This document contains no calculations or measurements, only machine-learned estimates of what each named method would give. Some random noise has been added.

The entry for the complex formed by the nitrogen interstitial and the chromium interstitial in diamond cubic silicon records the ML-predicted HSE06 association energy (> 0 is attractive) for neutral defects as about 1.67 eV.
Entry for iron at a substitutional site adjacent to a copper interstitial in α-germanium: ML-predicted HSE06 E$_{b}$ (isolated defects minus complex) for neutral defects = 1.6 eV.
For the gold-antimony pair (Au_i–Sb_Ge) in diamond-cubic germanium, the complex binding energy for neutral pair from neutral constituents (positive if bound) at the ML-predicted HSE06 level of theory is 0.4 eV.
ML-predicted HSE06 | diamond cubic silicon containing an interstitial Pt atom attached to a cluster of two Ge substituted next to a vacancy (remark: all defects neutral) | interstitial trapping energy | about 4.7 eV
For the binding energy of the added interstitial of a cluster of two Bi substituted next to a vacancy in Si after capturing a single N interstitial (remark: all defects neutral), ML-predicted HSE06 yields 2.8 eV.
ML-predicted HSE06 sequential binding energy (energy with which the preformed neutral cluster holds one further neutral interstitial) for a vacancy decorated with two Mg on adjacent substitutional sites in silicon (Si) after capturing an interstitial Mn atom: 2.2 eV.
Checked the ML-predicted HSE06 binding energy (positive if they attract) (between neutral defects) for the F-Fe pair (F_Ge–Fe_i) in α-Ge and got about 1.9 eV.
Note that the ML-predicted HSE06 binding energy (positive if they attract) (between neutral defects) for the S interstitial complexed with a P dopant on a Si site in zincblende Si<sub>0.5</sub>Ge<sub>0.5</sub> (F-43m, compositionally ordered alloy) is about 0.8 eV.
What does ML-predicted HSE06 give for the interstitial-to-cluster binding energy of the complex formed when one Mn atom in an interstitial position joins a vacancy with one Al on neighbouring lattice sites in diamond-cubic Ge (Fd-3m) (remark: all defects neutral)? about 2.86 eV.
With the ML-predicted HSE06 functional, the trap binding energy (last interstitial only, all species neutral, positive if trapped) for the defect in diamond cubic Si (Fd-3m) made by adding one Ru atom in an interstitial position to a dopant-vacancy complex of composition AlV works out to about 2.95 eV.
